Neural-network predictions for materials that may not exist:

RaAl2O(BO3)2 (C2/c) by ML-r2SCAN0 => ε∞ 2.42
trigonal Cs3P2Cl9 (No. 164) by ML-r2SCAN and r2SCAN+rVV10 => ε∞ 3.75
Cs2Si3TiS6 (Fmmm) by ML-r2SCAN+rVV10 and PBEsol+U => ε∞ 5.71
triclinic In3Li3SiSb3S3 (No. 2) by ML-DFT (r2SCAN) => ε_elec from r2SCAN 8.7
monoclinic TeMoO6 (No. 14) by ML-DFT (r2SCAN) => ε_elec from r2SCAN 5.45
orthorhombic Al4CaSrO8 (No. 44) by ML-hybrid DFT (HSE06) => ε∞ 2.76
monoclinic Sm2SeCl4 (No. 15) by ML-hybrid DFT (HSE06) => ε∞ 4.45
orthorhombic RbFeF4 (rubidium tetrafluoroferrate(III)) (No. 57) by ML-r2SCAN+U and HSE06 => ε∞ 2.27